Values estimated by a neural network for possibly hypothetical materials

crystal, space group, system, method, remark, result
crystalline Hf3Nb on amorphous Al2O3 with 2 O/nm² between them, -, -, ML-r2SCAN, a learned potential made the glass, unrelaxed interfacial separation energy per unit area 3.35 J/m²
NiPtW₂C₃, I4̄, -, ML-r2SCAN, -, modulus of rigidity 141 GPa
Al0.9375Ga0.0625As0.5625P0.4375/Al0.25Ga0.75As on GaAs(001), -, -, ML-HSE06 + SOC, this method failed a lab check, VBM of Al₀.₉₃₇₅Ga₀.₀₆₂₅As₀.₅₆₂₅P₀.₄₃₇₅ relative to Al₀.₂₅Ga₀.₇₅As -0.55 eV
Cs4CuB8Ir7, R3, (02-27) surface, ML-RPBE, -, H adsorption energy (RPBE) -0.46 eV
I4/mcm Ta5Si3(110) on F-43m ScPtSb(110), -, -, ML-r2SCAN+rVV10 with HSE06 band edges, this method failed a lab check, φ_Bn 0.84 eV
PbMgO₃, R3̄, Oᵢ, ML-DD-RSH-CAM, further charges may be stable, (0/-1) defect level above the top of the valence band 3.43 eV
gallium nitride with an a-B₀.₇Ge₀.₃O₁.₆₅ overlayer, -, -, ML-r2SCAN with hybrid band edges, a learned potential made the glass; this method failed a lab check, CBM of B₀.₇Ge₀.₃O₁.₆₅ relative to GaN 3.12 eV
Li₂FeMoO₄, I4̄m2, -, ML-r2SCAN+U, -, modulus of rigidity 86 GPa
CuHgZnAlTe₄, I4̄, -, ML-r2SCAN+rVV10, -, heat of formation -0.37 eV per atom
"Zn₀.₁₂₅Cd₀.₈₇₅S₀.₈₇₅Te₀.₁₂₅/Al₀.₁₂₅Ga₀.₈₇₅As₀.₇₅Sb₀.₂₅ heterostructure, pseudomorphic on InP(001)", -, -, ML-HSE06 + SOC, this method failed a lab check, VBM of Zn₀.₁₂₅Cd₀.₈₇₅S₀.₈₇₅Te₀.₁₂₅ relative to Al₀.₁₂₅Ga₀.₈₇₅As₀.₇₅Sb₀.₂₅ -1.22 eV
SrMg₆Se₃, P2₁/m, -, ML-r2SCAN, -, heat of formation -0.89 eV per atom
t-HfO₂(100) on top of trigonal calcium metaantimonate (101̄2), -, -, ML-r2SCAN+rVV10, this method failed a lab check, ideal work of separation (W_sep) 1.87 J/m²
Na₂PoTeO₆, Fm3̄m, -, ML-r2SCAN, -, m_h* 0.80 m₀
HfZr₂N(121), Immm, -, ML-PBEsol, -, surface energy γ 1.95 J/m²
KYZn4P4, P-3m1, temperature: 300, ML-r2SCAN+rVV10, -, "directionally averaged lattice thermal conductivity κ_l at room temperature for a monoisotopic composition (Peierls–Boltzmann equation, r2SCAN) 4.9 W/(m·K)"
CaLa2Al, P4/mmm, (110) surface, ML-r2SCAN, -, surface energy γ 0.73 J/m²